BaHf0.75Ti0.25O3/Ba0.5Sr0.5HfO3 on SrHfO3(001) was studied in an ML model of a dielectric-dependent hybrid+SOC (remark: this method failed a lab check), where its hole barrier from the first layer into the second equals 0.29 eV.

Within an ML model of a dielectric-dependent hybrid+SOC, the Ba₀.₅Sr₀.₅Zr₀.₂₅Sn₀.₇₅O₃/SrSnO₃ heterojunction grown on SrTiO₃(001) (remark: this method failed a lab check) is found to have a hole barrier from the first layer into the second of 0.13 eV.

Within an ML model of a dielectric-dependent hybrid+SOC, the β-Ga₁.₂₅Al₀.₇₅O₃/β-Al₀.₇₅In₀.₅Ga₀.₇₅O₃ heterojunction grown on β-Al₀.₂₅In₀.₂₅Ga₁.₅O₃(2̄01) (remark: this method failed a lab check) is found to have a hole barrier from the first layer into the second of -0.32 eV.

the Bi₀.₅La₀.₅ScO₃/PbTi₀.₇₅Hf₀.₂₅O₃ heterojunction grown on La₀.₅Y₀.₅ScO₃(001) was studied in an ML model of a dielectric-dependent hybrid+SOC (remark: this method failed a lab check), where its hole barrier from the first layer into the second equals -0.17 eV.

Within an ML model of a dielectric-dependent hybrid+SOC, PbTiO3/NaNbO3 on SrTiO3(001) (remark: this method failed a lab check) is found to have a hole barrier from the first layer into the second of 1.28 eV.

the Ag₀.₅K₀.₅TaO₃/Sr₀.₅Pb₀.₅Sn₀.₇₅Ti₀.₂₅O₃ heterojunction grown on PrScO₃(001) was studied in an ML model of a dielectric-dependent hybrid+SOC (remark: this method failed a lab check), where its hole barrier from the first layer into the second equals -0.49 eV.

the LaScO₃/LaLu₀.₅In₀.₅O₃ heterojunction grown on Sr₀.₅Pb₀.₅Hf₀.₂₅Sn₀.₇₅O₃(001) was studied in an ML model of a dielectric-dependent hybrid+SOC (remark: this method failed a lab check), where its hole barrier from the first layer into the second equals -0.28 eV.

the LaY₀.₂₅Lu₀.₇₅O₃/LaSc₀.₅Al₀.₅O₃ heterojunction grown on Ba₀.₅Pb₀.₅SnO₃(001) was studied in an ML model of a dielectric-dependent hybrid+SOC (remark: this method failed a lab check), where its hole barrier from the first layer into the second equals 0.23 eV.

the BaTi₀.₅Sn₀.₅O₃/KNbO₃ heterojunction grown on SrHfO₃(001) was studied in an ML model of a dielectric-dependent hybrid+SOC (remark: this method failed a lab check), where its hole barrier from the first layer into the second equals -0.38 eV.

the β-AlGaO₃/β-In₀.₅Al₀.₅GaO₃ heterojunction grown on β-AlIn₀.₂₅Ga₀.₇₅O₃(2̄01) was studied in an ML model of a dielectric-dependent hybrid+SOC (remark: this method failed a lab check), where its hole barrier from the first layer into the second equals -0.62 eV.

La0.5Y0.5InO3/BaTiO3 on YInO3(001) was studied in an ML model of a dielectric-dependent hybrid+SOC (remark: this method failed a lab check), where its hole barrier from the first layer into the second equals -0.21 eV.

Within an ML model of a dielectric-dependent hybrid+SOC, the Ca₀.₅Sr₀.₅TiO₃/SrTiO₃ heterojunction grown on BiInO₃(001) (remark: this method failed a lab check) is found to have a hole barrier from the first layer into the second of -0.03 eV.

the AgTaO₃/Sr₀.₅Ca₀.₅Sn₀.₂₅Ti₀.₇₅O₃ heterojunction grown on K₀.₅Ag₀.₅TaO₃(001) was studied in an ML model of a dielectric-dependent hybrid+SOC (remark: this method failed a lab check), where its hole barrier from the first layer into the second equals 0.62 eV.

Within an ML model of a dielectric-dependent hybrid+SOC, AgTa0.75Nb0.25O3/LaAlO3 on SrHfO3(001) (remark: this method failed a lab check) is found to have a hole barrier from the first layer into the second of 0.52 eV.

Within an ML model of a dielectric-dependent hybrid+SOC, the K₀.₅Ag₀.₅Nb₀.₇₅Sb₀.₂₅O₃/LaScO₃ heterojunction grown on SrTiO₃(001) (remark: this method failed a lab check) is found to have a hole barrier from the first layer into the second of 0.12 eV.

Within an ML model of a dielectric-dependent hybrid+SOC, the K₀.₅Na₀.₅Ta₀.₅Nb₀.₅O₃/BiScO₃ heterojunction grown on SrTiO₃(001) (remark: this method failed a lab check) is found to have a hole barrier from the first layer into the second of -1.02 eV.

the Sr₀.₅Ba₀.₅ZrO₃/KNb₀.₇₅Ta₀.₂₅O₃ heterojunction grown on Ba₀.₅Sr₀.₅HfO₃(001) was studied in an ML model of a dielectric-dependent hybrid+SOC (remark: this method failed a lab check), where its hole barrier from the first layer into the second equals -0.65 eV.

the PbHfO₃/SrTiO₃ heterojunction grown on KTa₀.₅Nb₀.₅O₃(001) was studied in an ML model of a dielectric-dependent hybrid+SOC (remark: this method failed a lab check), where its hole barrier from the first layer into the second equals 0.47 eV.

KTa0.75Sb0.25O3/Ba0.5Pb0.5Sn0.25Ti0.75O3 on SrZr0.5Sn0.5O3(001) was studied in an ML model of a dielectric-dependent hybrid+SOC (remark: this method failed a lab check), where its hole barrier from the first layer into the second equals -0.66 eV.

the PbSn₀.₇₅Hf₀.₂₅O₃/YLuO₃ heterojunction grown on NdScO₃(001) was studied in an ML model of a dielectric-dependent hybrid+SOC (remark: this method failed a lab check), where its hole barrier from the first layer into the second equals 0.00 eV.

NaTaO3/KNbO3 on KNb0.75Sb0.25O3(001) was studied in an ML model of a dielectric-dependent hybrid+SOC (remark: this method failed a lab check), where its hole barrier from the first layer into the second equals -0.18 eV.

the NaSbO₃/Sr₀.₅Ba₀.₅TiO₃ heterojunction grown on AgTaO₃(001) was studied in an ML model of a dielectric-dependent hybrid+SOC (remark: this method failed a lab check), where its hole barrier from the first layer into the second equals -1.08 eV.

Within an ML model of a dielectric-dependent hybrid+SOC, the PbSnO₃/YSc₀.₅Al₀.₅O₃ heterojunction grown on PbSnO₃(001) (remark: this method failed a lab check) is found to have a hole barrier from the first layer into the second of 0.65 eV.

Within an ML model of a dielectric-dependent hybrid+SOC, the PbTiO₃/Pb₀.₅Sr₀.₅HfO₃ heterojunction grown on GdScO₃(001) (remark: this method failed a lab check) is found to have a hole barrier from the first layer into the second of 0.21 eV.

the β-Ga₁.₇₅Al₀.₂₅O₃/β-Ga₀.₅In₁.₅O₃ heterojunction grown on β-Al₀.₂₅In₀.₂₅Ga₁.₅O₃(001) was studied in an ML model of a dielectric-dependent hybrid+SOC (remark: this method failed a lab check), where its hole barrier from the first layer into the second equals -0.42 eV.

the AgTaO₃/La₀.₅Y₀.₅Ga₀.₂₅Sc₀.₇₅O₃ heterojunction grown on KSbO₃(001) was studied in an ML model of a dielectric-dependent hybrid+SOC (remark: this method failed a lab check), where its hole barrier from the first layer into the second equals 0.66 eV.

Within an ML model of a dielectric-dependent hybrid+SOC, PbSnO3/LaAl0.5Y0.5O3 on LaScO3(001) (remark: this method failed a lab check) is found to have a hole barrier from the first layer into the second of 0.57 eV.

the Ca₀.₅Sr₀.₅HfO₃/CaTi₀.₇₅Sn₀.₂₅O₃ heterojunction grown on LSAT(001) was studied in an ML model of a dielectric-dependent hybrid+SOC (remark: this method failed a lab check), where its hole barrier from the first layer into the second equals -0.16 eV.

the KSb₀.₂₅Ta₀.₇₅O₃/LaScO₃ heterojunction grown on YInO₃(001) was studied in an ML model of a dielectric-dependent hybrid+SOC (remark: this method failed a lab check), where its hole barrier from the first layer into the second equals -0.31 eV.

the Ba₀.₅Ca₀.₅Hf₀.₂₅Ti₀.₇₅O₃/PbHfO₃ heterojunction grown on SrTiO₃(001) was studied in an ML model of a dielectric-dependent hybrid+SOC (remark: this method failed a lab check), where its hole barrier from the first layer into the second equals -0.87 eV.

Ba0.5Sr0.5TiO3/LaGaO3 on SrTiO3(001) was studied in an ML model of a dielectric-dependent hybrid+SOC (remark: this method failed a lab check), where its hole barrier from the first layer into the second equals 0.43 eV.

KTa0.5Nb0.5O3/AgNbO3 on BaTiO3(001) was studied in an ML model of a dielectric-dependent hybrid+SOC (remark: this method failed a lab check), where its hole barrier from the first layer into the second equals -0.77 eV.